# ML estimates for materials that may not exist (not simulated directly)

Within ML-r2SCAN meta-GGA, Y2IrSb (Amm2) is found to have an intraband plasma frequency of 2.32 eV. Within ML-r2SCAN meta-GGA, Zn2IrLa3 (Pnma) is found to have an intraband plasma frequency of 1.88 eV. Within ML-r2SCAN meta-GGA, Sn6Ag3As (P-3m1) is found to have an intraband plasma frequency of 5.44 eV. PdCuCrZn2Sr10 (P-1) was studied in ML-r²SCAN+rVV10, where its intraband plasma frequency equals 1.70 eV. Ag2Pt4Si3 (Amm2) was studied in ML-r2SCAN meta-GGA, where its intraband plasma frequency equals 4.55 eV. Within ML-r2SCAN meta-GGA, AgNi2La4 (Cmcm) is found to have an intraband plasma frequency of 2.46 eV. Within ML-r2SCAN meta-GGA, GaRuNi6 (Fddd) is found to have an intraband plasma frequency of 3.62 eV. CaOZn17 (R3m) was studied in ML-r2SCAN meta-GGA, where its intraband plasma frequency equals 4.16 eV. MnPt12Co3 (P4/mmm) was studied in ML-r2SCAN meta-GGA, where its intraband plasma frequency equals 5.15 eV. Ti5YO10 (P-1) was studied in ML-r²SCAN+rVV10, where its intraband plasma frequency equals 0.90 eV. Within ML-r2SCAN meta-GGA, Au4CaSb (F-43m) is found to have an intraband plasma frequency of 3.67 eV. Within ML-r2SCAN meta-GGA, Y4GaPN (Cmcm) is found to have an intraband plasma frequency of 2.22 eV.